Surrogate-model predictions for real and hypothetical materials (not simulated directly)

We ran ML-DFT (r2SCAN) on Mg5CuBi4 (P4/mmm, No. 123) (remark: probably metallic, and in good metals electrons carry most of the heat) and found that its minimum lattice contribution to the thermal conductivity is 0.34 W m⁻¹ K⁻¹.
When WNi2Pt3 (Cmmm) is calculated with ML-DFT (r2SCAN) (remark: probably metallic, and in good metals electrons carry most of the heat), the minimum lattice contribution to the thermal conductivity is 1.0 W m⁻¹ K⁻¹.
When LaY2Cu2Al7 (R-3m, No. 166) is calculated with ML-DFT (r2SCAN) (remark: probably metallic, and in good metals electrons carry most of the heat), the minimum lattice contribution to the thermal conductivity is 1.1 W m⁻¹ K⁻¹.
When Fe3GeSi3 (Pmma) is calculated with ML-DFT (r2SCAN) (remark: probably metallic, and in good metals electrons carry most of the heat), the minimum lattice contribution to the thermal conductivity is 1.7 W m⁻¹ K⁻¹.
We ran ML-DFT (r2SCAN) on TiMoAlC (P6_3mc, No. 186) (remark: probably metallic, and in good metals electrons carry most of the heat) and found that its minimum lattice contribution to the thermal conductivity is 1.7 W m⁻¹ K⁻¹.
We ran ML-DFT (r2SCAN) on Sc4CuAuC2 (Pmmm, No. 47) (remark: probably metallic, and in good metals electrons carry most of the heat) and found that its minimum lattice contribution to the thermal conductivity is 1.0 W m⁻¹ K⁻¹.
When Ca2Ni3PdAl4 (P-4m2, No. 115) is calculated with ML-DFT (r2SCAN) (remark: probably metallic, and in good metals electrons carry most of the heat), the minimum lattice contribution to the thermal conductivity is 0.83 W m⁻¹ K⁻¹.
When RbPaTl3SeBr12 (P1) is calculated with ML-r²SCAN+rVV10, the minimum lattice contribution to the thermal conductivity is 0.20 W m⁻¹ K⁻¹.
When Li2VO3 (Immm) is calculated with ML-DFT (r2SCAN), the minimum lattice contribution to the thermal conductivity is 2.5 W m⁻¹ K⁻¹.
When BiSbTe3 (R3m, No. 160) is calculated with ML-DFT (r2SCAN), the minimum lattice contribution to the thermal conductivity is 0.31 W m⁻¹ K⁻¹.
We ran ML-DFT (r2SCAN) on Mg3PtAl (Pmmn, No. 59) (remark: probably metallic, and in good metals electrons carry most of the heat) and found that its minimum lattice contribution to the thermal conductivity is 0.74 W m⁻¹ K⁻¹.
We ran ML-DFT (r2SCAN) on Sc9ZnGaSb2Ru2 (P2/m, No. 10) (remark: probably metallic, and in good metals electrons carry most of the heat) and found that its minimum lattice contribution to the thermal conductivity is 0.79 W m⁻¹ K⁻¹.
We ran ML-DFT (r2SCAN) on Si6W5Ni (P-62m, No. 189) (remark: probably metallic, and in good metals electrons carry most of the heat) and found that its minimum lattice contribution to the thermal conductivity is 1.2 W m⁻¹ K⁻¹.
When Ir2Al2Zn3 (C2/m, No. 12) is calculated with ML-DFT (r2SCAN) (remark: probably metallic, and in good metals electrons carry most of the heat), the minimum lattice contribution to the thermal conductivity is 0.9 W m⁻¹ K⁻¹.
We ran ML-DFT (r2SCAN) on SrCa4AlAg4Au4 (P-1, No. 2) (remark: probably metallic, and in good metals electrons carry most of the heat) and found that its minimum lattice contribution to the thermal conductivity is 0.44 W m⁻¹ K⁻¹.
When Mg4Ta6GeBiRh4 (R3m, No. 160) is calculated with ML-DFT (r2SCAN) (remark: probably metallic, and in good metals electrons carry most of the heat), the minimum lattice contribution to the thermal conductivity is 0.78 W m⁻¹ K⁻¹.
We ran ML-DFT (r2SCAN) on La3Ti9Tl2Bi2 (Amm2) (remark: probably metallic, and in good metals electrons carry most of the heat) and found that its minimum lattice contribution to the thermal conductivity is 0.58 W m⁻¹ K⁻¹.
When Y15Mn3Ag8Pt4 (P1, No. 1) is calculated with ML-DFT (r2SCAN) (remark: probably metallic, and in good metals electrons carry most of the heat), the minimum lattice contribution to the thermal conductivity is 0.53 W m⁻¹ K⁻¹.
When Sr6PS4 (Cmcm) is calculated with ML-r²SCAN+rVV10 (remark: probably metallic, and in good metals electrons carry most of the heat), the minimum lattice contribution to the thermal conductivity is 0.62 W m⁻¹ K⁻¹.
When Sc5MgAu6 (Cmcm, No. 63) is calculated with ML-DFT (r2SCAN) (remark: probably metallic, and in good metals electrons carry most of the heat), the minimum lattice contribution to the thermal conductivity is 0.60 W m⁻¹ K⁻¹.
When Zr8V9Fe3CuAu3 (P63/mmc) is calculated with ML-DFT (r2SCAN) (remark: probably metallic, and in good metals electrons carry most of the heat), the minimum lattice contribution to the thermal conductivity is 0.9 W m⁻¹ K⁻¹.
When LaSc2Pt (Cmcm, No. 63) is calculated with ML-DFT (r2SCAN) (remark: probably metallic, and in good metals electrons carry most of the heat), the minimum lattice contribution to the thermal conductivity is 0.48 W m⁻¹ K⁻¹.
We ran ML-DFT (r2SCAN) on Co9Ni11Pt6 (P2_1/c, No. 14) (remark: probably metallic, and in good metals electrons carry most of the heat) and found that its minimum lattice contribution to the thermal conductivity is 1.1 W m⁻¹ K⁻¹.
When Zr2MnCu4P3 (P-4m2, No. 115) is calculated with ML-DFT (r2SCAN) (remark: probably metallic, and in good metals electrons carry most of the heat), the minimum lattice contribution to the thermal conductivity is 1.1 W m⁻¹ K⁻¹.
We ran ML-DFT (r2SCAN) on HoSn4Al8 (Cm, No. 8) (remark: probably metallic, and in good metals electrons carry most of the heat) and found that its minimum lattice contribution to the thermal conductivity is 0.65 W m⁻¹ K⁻¹.
We ran ML-DFT (r2SCAN) on SrMgZnO3 (Cc, No. 9) and found that its minimum lattice contribution to the thermal conductivity is 1.2 W m⁻¹ K⁻¹.
We ran ML-DFT (r2SCAN) on Sr3Zn3Al4 (Amm2) (remark: probably metallic, and in good metals electrons carry most of the heat) and found that its minimum lattice contribution to the thermal conductivity is 0.67 W m⁻¹ K⁻¹.
When Y4GaPSe2 (P2/m, No. 10) is calculated with ML-r²SCAN+rVV10 (remark: probably metallic, and in good metals electrons carry most of the heat), the minimum lattice contribution to the thermal conductivity is 0.74 W m⁻¹ K⁻¹.
When MgPtAlZn (I-4m2, No. 119) is calculated with ML-DFT (r2SCAN) (remark: probably metallic, and in good metals electrons carry most of the heat), the minimum lattice contribution to the thermal conductivity is 0.8 W m⁻¹ K⁻¹.
We ran ML-r²SCAN+rVV10 on C40H24F4P2O8Pd2 (P-1, No. 2) and found that its minimum lattice contribution to the thermal conductivity is 0.71 W m⁻¹ K⁻¹.
When Ca3SeS2 (Cc, No. 9) is calculated with ML-DFT (r2SCAN), the minimum lattice contribution to the thermal conductivity is 0.59 W m⁻¹ K⁻¹.
We ran ML-DFT (r2SCAN) on KP3O8 (Cmcm, No. 63) and found that its minimum lattice contribution to the thermal conductivity is 1.1 W m⁻¹ K⁻¹.